| Formula | Symmetry | Case | Functional | Lattice contribution to thermal conductivity in the isotopically pure limit [W/(m K)] |
|---|---|---|---|---|
| monoclinic SnCaCrF₇ | P2/c | temperature: 300 K | ML-r2SCAN+U | 1.15 |